Estimates for ideal, clean interfaces

According to ML-r²SCAN+rVV10, the β-TeO3 (11-20)/chalcopyrite silver aluminum telluride (110) interface has an ideal work of separation of 2.37 J/m².